Machine-learned estimates follow: all values approximate what the named method would give, and none is a calculation or measurement. Some random noise has been added.

For reference, the ML-estimated HSE06 E_b (positive = bound) for neutral pair from neutral constituents for Co on Zr's site next to interstitial Zr in monoclinic ZrO2 (P21/c) is about 7.69 eV.
The entry for a substitutional oxygen impurity at the silicon site next to a tungsten interstitial in zinc-blende Si$_{0.5}$Ge$_{0.5}$ (ordered mixed crystal) records the ML-estimated HSE06 binding energy E$_{b}$ for neutral defects (positive means attraction) as 2.1 eV.
With exchange and correlation described by ML-estimated r2SCAN+rVV10, the relaxed film-substrate work of separation for Ta(110) on Mn5Si3-type Ti5Si3(10-10) with oxygen at 9.2 atoms per nm² between them (remark: this method has passed no lab check, and failed one on pairs that react) is 2.9 J/m².
Density functional theory with ML-estimated HSE06 puts the binding energy (positive if they attract) (between neutral defects) for the N-Bi pair (Nᵢ–Bi_{O}) in rutile (TiO₂) at about 2.1 eV.
The ML-estimated HSE06 functional places the stepwise interstitial binding energy for a vacant site bordered by four Ga in substitutional positions in Si-I with one scandium atom in an interstitial position attached (remark: all defects neutral) at 2.2 eV.
Applied to an overlayer of Cu3Au(111) on Co2Si-type Ni2Si(101) with 4.2e14 atoms/cm² of boron at the buried interface (remark: not checked against measurements), ML-estimated r²SCAN gives the relaxed film-substrate work of separation as 2.5 J/m².
The ML-estimated HSE06 prediction for the binding energy (positive if they attract) (between neutral defects) of S on O's site next to interstitial Ag in rhombohedral LaAlO3 (R-3c) is 0.1 eV.
The value we adopt for the ML-estimated r²SCAN segregation energy of interstitial palladium at the boundary between Si(100) and a film of TiIr3 (remark: an idealized interface) is -1.1 eV.
Evaluating the overall cluster binding energy (all species neutral, positive when more stable than the fully separated parts) for a vacancy decorated with two As and one Bi on adjacent substitutional sites in germanium with ML-estimated HSE06 gives 5.0 eV.
In ML-estimated HSE06, the binding energy (positive if they attract) (between neutral defects) associated with a vacancy of O next to B on Be's site in wurtzite BeO (P63mc) is about -0.4 eV.
Based on ML-estimated r²SCAN, the relaxed separation work for an overlayer of TiN(001) on HfO2(111) (baddeleyite type) with 7.2e14 carbon atoms per square centimetre at the buried interface (remark: not checked against measurements) is estimated at 0.5 J/m².
ML-estimated r2SCAN+rVV10 puts the relaxed separation work for the NiAl(110)/rutile-type MgF2(100) boundary decorated with 4.3 atoms/nm² of chlorine (remark: this method failed a lab check: a work of adhesion's change between two substrates) at 0.3 J/m².
